Q: What does ML-r2SCAN+rVV10 give for a film of Au(111) (Fm-3m) on NbBO4(110) (I41/amd), lattice match 2 (remark: this method failed a lab check)?
A: The W_sep is 0.50 J/m².

Q: What does ML-r2SCAN+rVV10 with HSE06 band edges give for a Dy-for-Cd substitution (Dy_Cd) in Cu2CdSiTe2Se2 (Fmm2, No. 42) (remark: further charges may be stable; 4f levels left out)?
A: The transition level ε(+1/0) measured from the VBM is 1.15 eV.